Rb2TlAl3F12 in R-3m; ML-r²SCAN; r²SCAN bandgap excluding SOC: 6.0 eV
V2OSe3 in P-6m2; ML-r²SCAN+rVV10; magnetization: 0.15 T